ML-r²SCAN gives Ni1 Sr2 W3 (Cm) a plasma frequency of 2.9 eV.
ML-r²SCAN+rVV10 gives Ag15 La16 Mg1 Sb32 (I-42m) a bulk modulus of 67 GPa.
ML-r²SCAN+rVV10 with HSE06 band edges predicts that NbIr(100) on V$_2$S$_5$(001) (P2$_1$/m) (remark: this method failed a lab check) has an electron barrier of 0.2 eV.
ML-HSE06 predicts that a fluorine substitutional on selenium in As1 In3 Se6 (P-1) (remark: further charges may be stable) has a transition level above valence band (0/-1) of 1.2 eV.
ML-r²SCAN and HSE06 gives MgF$_2$ (magnesium fluoride) (R-3m) a static permittivity of 4.9.
ML-r²SCAN+rVV10 with HSE06 band edges gives TaAs$_2$(100) on InSb(111)A (remark: this method failed a lab check) an electron barrier of 0.0 eV.
ML-r²SCAN+rVV10 gives monolayer PbI2 on RhTe2 a unrelaxed work of separation of 0.2 J/m².
ML-r²SCAN+rVV10 with HSE06 band edges predicts that a vanadium substitutional on tin in chalcopyrite MgSnSb$_2$ (remark: further charges may be stable) has a transition level above valence band (0/-1) of 0.3 eV.
ML-r²SCAN predicts that Ac1 Al2 As2 La7 O20 (I-4m2) has an electronic permittivity of 4.0.
ML-HSE06 gives Cl10 La12 Mo4 O25 (P1) an estimated band gap of 3.8 eV.
ML-r²SCAN+U predicts that Cu4 Ge1 O4 (P4$_2$/nmc) has a mean electron mass of 0.7 electron masses.
ML-HSE06+SOC predicts that the Zn$_x$Mg$_{1-x}$S (x = 0.0625)/Si$_{1-x}$Sn$_x$ (x = 0.0625) interface (substrate: Al$_{0.9375}$Ga$_{0.0625}$As$_{0.3125}$P$_{0.6875}$(001)) (remark: this method failed a lab check) has an electron barrier from the first layer into the second of -0.6 eV.
ML-r²SCAN predicts that Ba4SrNi (C2/c) has a plasma frequency of 1.5 eV.
ML-r²SCAN+rVV10 predicts that the In(101)–Zr-terminated SrZrO$_3$(101) interface (remark: this method failed a lab check) has a work of separation of 0.7 J/m².
ML-r²SCAN gives Cs2LiBr3 (C2/m) an electronic permittivity by r2SCAN of 2.6.
ML-r²SCAN+rVV10 with HSE06 band edges predicts that a K$_3$Sb(10-10)/Te$_2$O$_5$(001) junction has a valence offset (film less substrate) of 2.7 eV.
ML-r²SCAN predicts that Ba2 Ge1 O5 Pb1 (Fm-3m) (300 K) has an isotopically pure lattice thermal conductivity of 1.7 W/(m K).
ML-r²SCAN+rVV10 predicts that R-3m RbTbS2(10-14) on F-43m SiC(110) (remark: this method failed a lab check) has a work of separation of 1.1 J/m².
ML-r²SCAN predicts that Co3 Cu1 Sc2 (P6$_3$/mmc) has a plasma frequency of 3.0 eV.
ML-r²SCAN gives a neutral platinum vacancy in Pt1 Sn3 Y2 (P6/mmm) (platinum-rich environment) a defect formation energy of 1.9 eV.
ML-r²SCAN predicts that the (1-10) surface of Bi6RuO12 (P-1) has an ionization potential of 4.5 eV.
ML-HSE06 gives the C3 N6 Sm2(010) surface (C2/m) (from the bulk band edges) (remark: 4f levels left out) an ionization potential of 6.0 eV.
ML-r²SCAN predicts that Cr2 F11 La1 Zn1 (P2$_1$) has a mean electron mass of 9 electron masses.
ML-HSE06 gives GeGaTe3 (R-3) an estimated band gap of 1.0 eV.